Calculated results with some random noise added

Calculations on the 1NN complex of Al at a site normally held by Si with one Al atom in place of a host Si atom in silicon with approximate HSE06 yield a fixed-charge binding energy (q = -1) of 0.1 eV.

Calculations on a nearest-neighbor pair of Sr on the Hf site and Nb replacing a Hf atom in baddeleyite-type HfO2 with approximate HSE06 (remark: the host may rearrange around Nb_Hf–Sr_Hf(+1); the host may rearrange around Sr_Hf(0)) yield a defect-pair binding energy for Nb_Hf(+1) + Sr_Hf(0) → Nb_Hf–Sr_Hf(+1) of 0.09 eV.

Calculations on the Mg_Hf-H_i pair in HfZrO4 in Pc (an ordered alloy) with approximate HSE06 (remark: the host may rearrange around Mg_Hf–H_i(+2); a lower state of Mg_Hf–H_i(+2) may be missing; the host may rearrange around Mg_Hf(+1); a lower state of Mg_Hf(+1) may be missing) yield a binding energy at E_F = the host's own trapped hole's level of 1.11 eV.

Calculations on a single Cu atom replacing Ga in the first coordination shell of one Se atom in place of a host As atom in zinc-blende GaAs in F-43m with approximate HSE06 yield a binding energy (Fermi level at the valence band's top) of 0.73 eV.